Surrogate-model predictions

[surrogate r2SCAN+rVV10] orthorhombic Nb5B6 (010) covered by hexagonal niobium gallium carbide (0001): work of separation per unit area = 4.5 J/m2
[surrogate r2SCAN+rVV10] P63/mmc Sr(10-11) on R-3m KDyS2(10-14) (remark: this method failed a lab check: work of separation): work of separation per unit area = 0.9 J/m2